Approximate values from a learned model for possibly hypothetical materials:

| compound | space group | functional | atomization energy per atom [eV/atom] |
|---|---|---|---|
| Sn2CaBa3N6 | P2/c, monoclinic | ML-r²SCAN | 4.18 |
| NaH9C16O3F2 | P2_1/c, monoclinic | ML-r²SCAN+rVV10 | 5.44 |